Estimated by a model fitted to DFT

1. cubic gallium arsenide, As_Ga–Sb_Ga pair: surrogate HSE06 binding energy (positive if they attract) (As_Ga(0) + Sb_Ga(+2) + 2 e⁻ → As_Ga–Sb_Ga(0)) 0.32 eV
2. cubic yttrium oxide [Ia-3], Mg_Y–H_i pair: ML-estimated HSE06 binding energy (positive if they attract) (Fermi level at mid-gap) 0.68 eV
3. wurtzite GaN [P63mc], vacancy of N next to a vacancy of N: ML-estimated HSE06 binding energy (positive if they attract) (v_N(0) + v_N(0) → v_N–v_N(0)) 1.07 eV
4. A-lanthanum oxide, Ag_La–Sr_La pair: ML-HSE06 binding energy (positive if they attract) (between neutral defects) 0.72 eV
5. wurtzite AlN [P63mc], K on Al's site next to interstitial Fe: ML-estimated HSE06 binding energy (positive if they attract) (K_Al(-1) + Fe_i(+1) → K_Al–Fe_i(0)) 2.35 eV
6. diamond-cubic Ge [Fd-3m], Au on Ge's site next to Bi on Ge's site: estimated HSE06 binding energy (positive if they attract) (between neutral defects) 1.11 eV
7. zinc-blende cadmium telluride [F-43m], Fe_Cd–V_Cd pair: ML-predicted HSE06 binding energy (positive if they attract) (between neutral defects) 0.15 eV
8. monoclinic zirconia [P21/c], I_O–V_O pair: estimated HSE06 binding energy (positive if they attract) (I_O(-1) + v_O(0) → I_O–v_O(-1)) 1.03 eV
9. 4H-SiC [P63mc], Ti on Si's site next to interstitial Cr: estimated HSE06 binding energy (positive if they attract) (Ti_Si(0) + Cr_i(0) → Ti_Si–Cr_i(0)) 1.13 eV
10. diamond cubic Si [Fd-3m], Au on Si's site next to interstitial Ni: surrogate HSE06 binding energy (positive if they attract) (Fermi level at the conduction band's bottom) 0.71 eV
11. θ-Al2O3 [C2/m], vacancy of Al next to interstitial K: ML-predicted HSE06 binding energy (positive if they attract) (between neutral defects) 7.51 eV
12. tetragonal zirconium silicate (ZrSiO4) [I41/amd], C_O–Li_Zr pair: ML-estimated HSE06 binding energy (positive if they attract) (C_O(+4) + Li_Zr(-3) → C_O–Li_Zr(+1)) 4.95 eV